Surrogate-model predictions

Calculations on In on Hf's site next to Y on Hf's site in HfZrO4 in Pc (an ordered alloy) with surrogate HSE06 yield a reaction energy gain for In_Hf(-1) + Y_Hf(-1) → In_Hf–Y_Hf(-2) of -0.15 eV. With ML-HSE06, we obtain for a nearest-neighbor pair of a chromium atom at an interstitial site and gallium at a zirconium site in baddeleyite (ZrO2) a charge-neutral pair binding energy of 4.08 eV. Calculations on the Cu_B-N_As complex in cubic BAs in F-43m with estimated HSE06 yield an association energy for Cu_B(-2) + N_As(0) → Cu_B–N_As(-2) of 1.19 eV. Calculations on the Ag_Ga substitutional defect in the first coordination shell of a single Al atom replacing Ga in zinc-blende GaP with ML-predicted HSE06 yield a binding energy with pair and constituents neutral of 0.07 eV. With surrogate HSE06, we obtain for interstitial Be next to interstitial Li in bixbyite In2O3 an energy lowering upon pairing, Be_i(+2) + Li_i(+1) → Be_i–Li_i(+3) of -0.56 eV. With estimated HSE06, we obtain for a nearest-neighbor pair of an extra, interstitial Ni atom and S on the C site in C in Fd-3m a binding energy (attraction positive) for S_C(0) + Ni_i(-1) → S_C–Ni_i(-1) of 2.49 eV. With ML-HSE06, we obtain for substitutional C on the La sublattice next to a Li atom at an interstitial site in hexagonal La2O3 an association energy for C_La(-4) + Li_i(+1) → C_La–Li_i(-3) of 1.63 eV. Calculations on Te on O's site next to Zr on Ga's site in β-Ga2O3 in C2/m with ML-HSE06 yield a binding energy for E_F pinned at the host's own trapped hole's level of -1.2 eV. Calculations on the nearest-neighbour configuration of the Cr interstitial and Nb substituting for Mo in molybdenite (MoS2) in P63/mmc with surrogate HSE06 yield a binding energy with the Fermi level at the valence band's top of 1.02 eV. With ML-predicted HSE06, we obtain for the nearest-neighbour pair of the Mo_Ge substitutional defect and Si at a site normally held by O in rutile GeO2 in P42/mnm a stabilization energy of the pair in Mo_Ge(+1) + Si_O(-1) → Mo_Ge–Si_O(0) of 1.52 eV. Calculations on Ca in place of one Si atom next to interstitial O in α-quartz SiO2 with ML-predicted HSE06 yield a binding energy (positive if they attract) (Ca_Si(-2) + O_i(0) → Ca_Si–O_i(-2)) of 0.96 eV. With surrogate HSE06, we obtain for W on the Ga site beside a S atom occupying a N site in wurtzite GaN in P63mc an equilibrium binding energy at the valence band's top of -1.85 eV. Calculations on the Ca_Si-Ge_Si complex in β-Si3N4 with ML-HSE06 yield a binding energy (positive if they attract) (Ca_Si(-2) + Ge_Si(0) → Ca_Si–Ge_Si(-2)) of -0.05 eV. Calculations on C on B's site next to Si on B's site in hexagonal BN with ML-estimated HSE06 yield an association energy for C_B(+1) + Si_B(+1) → C_B–Si_B(+2) of -0.9 eV. Calculations on a single Y atom replacing In adjacent to the Be-on-In substitution in CuAu-I ordered InGaAs2 in P-4m2 (an ordered alloy) with ML-HSE06 yield a binding energy of the neutral pair of 0.08 eV. Calculations on substitutional Zn on the Si sublattice paired with a K_i interstitial in diamond cubic Si in Fd-3m with estimated HSE06 yield a binding energy (attraction positive) for Zn_Si(-2) + K_i(+1) → Zn_Si–K_i(-1) of 1.08 eV. Calculations on As on Ge's site next to vanadium (V, which isn't a vacancy) on Ge's site in diamond-cubic Ge in Fd-3m with ML-predicted HSE06 yield a pair binding energy ((As_{Ge}–vanadium_{Ge})⁰ formed from As_{Ge}⁺¹ + vanadium_{Ge}⁻¹, isolated defects minus complex) of 0.74 eV. Calculations on the nearest-neighbour configuration of one P atom in place of a host O atom and interstitial Li in monoclinic HfO2 with ML-HSE06 yield an energy lowering upon pairing, P_O(-1) + Li_i(+1) → P_O–Li_i(0) of 0.49 eV. With surrogate HSE06, we obtain for the As_Ga-Na_Ga complex in zinc-blende GaAs in F-43m a complex binding energy for total charge -2 of 0.24 eV. Calculations on a complex of N at an interstitial site and an interstitial Cr atom at nearest-neighbour separation in wurtzite BeO in P63mc with ML-HSE06 yield a defect-pair binding energy for Cr_i(-1) + N_i(-1) → Cr_i–N_i(-2) of 2.59 eV. Calculations on a pair made of the vanadium interstitial and a P-on-O substitution in antiferrodistortive TiSrO₃ with ML-predicted HSE06 yield a binding energy (positive if they attract) (P_O(+1) + vanadium_i(+3) → P_O–vanadium_i(+4)) of 0.48 eV. With ML-predicted hybrid DFT (HSE06), we obtain for a vacancy of Sn next to interstitial vanadium (V, which isn't a vacancy) in rutile SnO2 in P42/mnm a binding energy (positive if they attract) (v_Sn(-1) + vanadium_i(+2) → v_Sn–vanadium_i(+1)) of 5.48 eV. With ML-estimated HSE06, we obtain for the W_Al-V_N complex in 2H-AlN a E_B (neutral) of 2.65 eV. With ML-HSE06, we obtain for a Sr atom occupying an Al site paired with a vacancy on the O site in θ-Al2O3 an energy lowering upon pairing, Sr_Al(-1) + v_O(0) → Sr_Al–v_O(-1) of 0.98 eV. With ML-estimated HSE06, we obtain for As occupying one W site immediately neighbouring the Si_W substitutional defect in bulk 2H-WS2 an energy released by the reaction As_W(-1) + Si_W(-1) → As_W–Si_W(-2) of -0.32 eV. Calculations on the first-neighbour pair formed by a single Br atom replacing C and substitutional Br on the C site in 4H-SiC with ML-predicted HSE06 yield a complex binding energy, Br_C(+3) + Br_C(+3) → Br_C–Br_C(+6) of -2.99 eV. Calculations on C on O's site next to Hf on Mg's site in MgO in Fm-3m with ML-HSE06 yield a pair binding energy for a Fermi level at the conduction band's bottom of 1.19 eV. Calculations on the Cl_O-Cl_i pair in wurtzite ZnO with estimated HSE06 yield an energy lowering upon pairing, Cl_O(+1) + Cl_i(+1) → Cl_O–Cl_i(+2) of -0.62 eV. Calculations on a complex of substitutional Hf on the In sublattice and K in place of one Zn atom in InGaZnO4 in P2/m (an ordered alloy) with ML-HSE06 yield a charge-conserving binding energy for Hf_In(+1) + K_Zn(-1) → Hf_In–K_Zn(0) of 0.45 eV. With surrogate HSE06, we obtain for the Sn-on-Ge substitution with the Li_i defect as its nearest neighbour in SiGe, ordered as zinc blende (the real alloy is random) a binding energy in the neutral charge state of 0.09 eV. Calculations on an O atom occupying a S site beside a Hf_Zn substitution in zinc-blende ZnS with surrogate HSE06 yield a binding energy associated with Hf_Zn(+1) + O_S(0) → Hf_Zn–O_S(+1) of 0.38 eV. Calculations on the Ba_Cd-S_Te pair in sphalerite-type CdTe with ML-predicted HSE06 yield a binding energy (positive if they attract) (Ba_Cd(0) + S_Te(0) → Ba_Cd–S_Te(0)) of 0.4 eV.